Predictions of a model fitted to DFT for possibly hypothetical materials.

Mg$_{15}$CdSe$_8$S$_8$ (space group Fmm2, orthorhombic) by ML-DFT-r2SCAN → conduction-band effective mass 0.258 m0
KMgHF$_2$ (space group P2/m, monoclinic) by ML-r²SCAN+rVV10 → conduction-band effective mass 0.88 m0
Li$_2$Sc$_2$PaTe$_6$ (space group C2/m, monoclinic) by ML-r²SCAN+rVV10 → conduction-band effective mass 0.91 m0
Y(SeO$_3$)F (space group P-1, triclinic) by ML-DFT-r2SCAN → conduction-band effective mass 1.83 m0
Sr$_5$Sn$_2$Sb$_6$ (space group Pbam, orthorhombic) by ML-r²SCAN+rVV10 → conduction-band effective mass 0.187 m0
Ra$_4$Na$_4$La$_4$TeSe$_3$O$_{24}$ (space group P-1, triclinic) by ML-DFT-r2SCAN → conduction-band effective mass 0.86 m0
La(BF$_4$)$_3$ (space group P6$_3$/m, hexagonal) by ML-DFT-r2SCAN → conduction-band effective mass 48 m0
C$_{11}$H$_{15}$N$_5$O$_2$ (space group P-1, triclinic) by ML-r²SCAN+rVV10 → conduction-band effective mass 6.9 m0